According to ML-r2SCAN shifted to the HSE06 gap + SOC, Zn10Sn3O13 [P-3m1] has a refractive index for 589 nm light polarised parallel to the c-axis of 2.2. According to ML-r2SCAN+rVV10 shifted to the HSE06 gap, CaAtBr [R-3m] has a refractive index for 589 nm light polarised parallel to the c-axis of 2.0. According to ML-r2SCAN shifted to the HSE06 gap, Bi4SbO8Br [Pbcn] has a refractive index for 589 nm light polarised parallel to the c-axis of 2.4. At the ML-r2SCAN shifted to the HSE06 gap level, Tl2TeOF4 [Cmcm] shows a refractive index for 589 nm light polarised parallel to the c-axis of 1.9. At the ML-r2SCAN shifted to the HSE06 gap level, Li4Ta3SbO12 [R3] shows a refractive index for 589 nm light polarised parallel to the c-axis of 2.0. At the ML-r2SCAN shifted to the HSE06 gap level, ordered K0.8Rb0.2F [Pc] shows a refractive index for 589 nm light polarised parallel to the c-axis of 1.4. At the ML-r2SCAN shifted to the HSE06 gap level, Sr3PbO4 [Pmn21] shows a refractive index for 589 nm light polarised parallel to the c-axis of 2.1. At the ML-r2SCAN shifted to the HSE06 gap level, TlOF [P41212] shows a refractive index for 589 nm light polarised parallel to the c-axis of 2.2. At the ML-r2SCAN+rVV10 shifted to the HSE06 gap level, K3Ga3As4 [Pnna] shows a refractive index for 589 nm light polarised parallel to the c-axis of 3.5. According to ML-r2SCAN shifted to the HSE06 gap, Ac3VO7 [Pnma] has a refractive index for 589 nm light polarised parallel to the c-axis of 2.1. According to ML-r2SCAN shifted to the HSE06 gap, La2CuMoO6 [R-3] has a refractive index for 589 nm light polarised parallel to the c-axis of 2.4. At the ML-r2SCAN+rVV10 shifted to the HSE06 gap level, Sr4SbTe2Cl [I4/mmm] shows a refractive index for 589 nm light polarised parallel to the c-axis of 2.8. According to ML-r2SCAN+U shifted to the HSE06 gap, Ce4O3Cl4 [C2] has a refractive index for 589 nm light polarised parallel to the c-axis of 2.3. According to ML-r2SCAN+rVV10 shifted to the HSE06 gap, Rb6BiP [P-6m2] has a refractive index for 589 nm light polarised parallel to the c-axis of 2.5. According to ML-r2SCAN+U shifted to the HSE06 gap, WO(PO4) [Pnna] has a refractive index for 589 nm light polarised parallel to the c-axis of 2.0. According to ML-r2SCAN+rVV10 shifted to the HSE06 gap, KSrYCl6 [P-31c] has a refractive index for 589 nm light polarised parallel to the c-axis of 1.6.